Rough figures, taken from calculations and perturbed at random.

Turning to the S-doped Mo Σ3(111) grain boundary (interstitial site 1), the approximate LDA (Quantum ESPRESSO, on a learned potential's structure, mesh ang: 32) segregation energy normalized by the number of defects amounts to about -2.14 eV.
We report the approximate r2SCAN segregation energy normalized by the number of defects for a Σ27(552) grain boundary in W, second form, with F for its roomy atom as -1.5 eV.
The short answer is that the approximate r2SCAN segregation energy normalized by the number of defects for a Σ7(123) grain boundary in Cu with O at interstitial site 1 is -0.68 eV.
Approximate r²SCAN (Ansatz, on a learned potential's structure, mesh ang: 32, spin orbit: True) puts the segregation energy normalized by the number of defects for a Σ5(210) grain boundary in Ir with S in hole 1 at -1.81 eV.
For the segregation energy normalized by the number of defects for the Rh Σ27(115) GB with H and F interstitials at sites 1 and 2 respectively and another F substituting for Rh at the expanded site, the approximate r2SCAN value is about -2.24 eV.
The short answer is that the approximate r2SCAN segregation energy normalized by the number of defects for the C-doped Mo Σ3(111) grain boundary (interstitial site 3) is -1.0 eV.
Property: segregation energy normalized by the number of defects; system: a (11-22) grain boundary in Ru with C in hole 2 and C in hole 3; approximate r2SCAN value: about -0.80 eV.
Applied to a Σ11(113) Co grain boundary with N segregated to interstitial site 1, approximate r2SCAN gives the segregation energy normalized by the number of defects as -0.28 eV.
At the approximate r2SCAN level, the segregation energy normalized by the number of defects for a Σ27(115) Ir GB with P_i in cavity 1 is -3.10 eV.
If approximate r2SCAN is used for a Σ3(111) grain boundary in W, second form, with S for its roomy atom, the resulting segregation energy normalized by the number of defects is about -2.43 eV.
